{"formula": "U(BH₄)₄", "sg": "Cmcm", "xc": "ML-DFT (r2SCAN)", "remark": "without LO-TO splitting", "highest-frequency Γ mode without LO–TO splitting [cm^-1]": 2665}
{"formula": "Na₃Li₂Cu₃Ti₄O₁₂", "sg": "C2/m", "xc": "ML-r2SCANh", "remark": "without LO-TO splitting", "highest-frequency Γ mode without LO–TO splitting [cm^-1]": 761}